Crystal	Space group	Functional	Result
Sc2MnSi2	C2/m	ML-r2SCAN	lowest plasma frequency ωp 0.84 eV
Si14H30N8O4Pt	P-1	ML-r2SCAN	r2SCAN gap without SOC 3.12 eV